Estimates, from a fitted model

# ML-estimated thermal conductivity k [W/(cm K)]; ML-estimated enthalpy of formation [eV/atom]; ML-estimated Debye temperature [K]
Ba3Sn3Rh4O15 = 0.0276 -1.91 350
IDyTe = 0.0141 -1.58 140
ScSbO = 0.178 -2.27 300
KY(SO4)2 = 0.0247 -2.37 380
Bi0.67Sb1.33Se3 = 0.0064 -0.26 170
ZrBr4 = 0.0093 -1.58 130
AgNdTe4 = 0.0110 -0.78 180
Tl0.68Ag0.3InTe1.8Se0.2 = 0.00316 -0.38 140
YCuPb = 0.0326 -0.47 280
CaInClO2 = 0.0491 -2.45 330
CuCr0.6Sn1.4S4 [Fd-3m] = 0.0116 -0.59 290
CuZnS2 = 0.103 -0.62 310
LiEu0.24Lu0.76F4 [I41/a] = 0.0330 -3.96 350
LaNi2P1.2Se0.8 = 0.091 -1.09 330
RhGa2 = 0.219 -0.57 360
Sc0.2Yb1.8Si2O7 = 0.0419 -3.49 500